Output of a DFT surrogate for possibly hypothetical materials:

We ran ML-r²SCAN on GdRePt (Imma) and found that its volume is 19.0 Å³ per atom.

When orthorhombic VMnBiIr (#47) is calculated with ML-r²SCAN, the elastic constant (C33) is 138 GPa.

We ran ML-r2SCAN shifted to the HSE06 gap on Sr2SnO(VO4)2 (Cc) and found that its estimated onset above band gap is 0.099 eV.

We ran ML-r²SCAN on CrMnRhGe (F-43m) and found that its permittivity at 633 nm (ε1) is 11.5.

We ran ML-r²SCAN on orthorhombic Rh₃CuZn₂ (#65) and found that its hydrostatic bulk modulus is 199 GPa.

When AlH2V3O10 (P21/c) is calculated with ML-r2SCAN shifted to the HSE06 gap, the Abbe number is 21.3.

We ran ML-r²SCAN on Ni9MnGa2 (P4/mmm) and found that its resistivity times mean free path along best axis is 10.9 ×10⁻¹⁶ Ω m².

We ran ML-r²SCAN on rhombohedral ZnAs₂N₄(0001) (#148) and found that its tensile surface stress averaged over directions is -0.65 N/m.

When orthorhombic AuAgIn₄ (#63) is calculated with ML-r²SCAN, the elastic constant (C11) is 90 GPa.

When tetragonal VPt₈ (#139) is calculated with ML-r²SCAN, the permittivity at 633 nm (ε1) is -20.0.

We ran ML-r2SCAN+rVV10 on orthorhombic CsErZnS₃ (#63) and found that its vibrational free energy (200 K) is 4.6 meV/atom.

We ran ML-r²SCAN on CoRh4 (R-3m) and found that its elastic constant (C12) is 160 GPa.